Compound, Method, Remark, E [GPa]
amorphous Si65B21Ge14 oxide, ML-r2SCAN+rVV10, a learned potential made the glass, 51.5